Machine-learning estimates, not calculations

crystal  theory  work of separation [J m⁻²]
L21 Co2FeAl(100) on tetragonal TiH2(101)  ML-r2SCAN+rVV10  3.7